Surrogate-model predictions for real and hypothetical materials (not simulated directly).

[ML-r2SCAN meta-GGA] Ir₆ZrMg₅ (#65): total magnetic moment per atom = 0.000 μB per atom
[ML-r2SCAN meta-GGA] Sn₂Rh₅Mg₅ (#12): lowest bare plasma energy over all polarisations = 3.13 eV